Surrogate-model predictions

sinoite (Si2N2O), defect pair of a substitutional Mg impurity at the Si site and a substitutional Na impurity at the Si site / surrogate hybrid DFT (HSE06) (remark: shallow levels aren't counted) / E(+/0) - E_VBM 0.87 eV